Estimates, from a fitted model

Columns: ML-estimated temperature of fusion [K]; ML-estimated compression modulus [GPa]
CaZn3F8 is 1192, 82
Pd1.8Zn0.2O is 1319, 173
cubic Br$_{6}$SeTl$_{2}$ [Fm-3m] is 701, 19.5
Na2ZnO2 is 1231, 62
Mo$_{2}$Sr is 1563, 100
Li3SbSe3 is 888, 24.9
Na2Sr is 513, 8.9
TcZn22 is 866, 88
Ho2NiSi3 is 1812, 105
CeTc$_{2}$ is 1590, 143
Br$_{3}$Cl$_{3}$Li$_{3}$Sb is 561, 16.0
cubic Cl$_{6}$K$_{3}$Yb [Fm-3m] is 1010, 18.6
Lu$_{3}$Si$_{4}$V$_{3}$ is 2049, 122
TlCl$_{3}$ (thallium(III) chloride) is 437, 12.9
HfO$_{3}$Rb$_{2}$ is 1561, 57
Nb$_{3.28}$Ge$_{0.72}$ is 2136, 180
Cl$_{6}$In$_{2}$ is 681, 13.4
As$_{2}$Cu$_{2}$Se$_{6}$Sn is 757, 34.3
KSbTe$_{2}$ is 913, 24.1
Br$_{9}$Cr$_{2}$K$_{3}$ is 875, 15.1
Cs$_{2}$H$_{6}$Hf is 935, 18.7
CsTe$_{2}$ is 876, 14.2
CoI4Li2 is 651, 14.0
Ba1.802Sr0.01H2.618Br is 1099, 29.0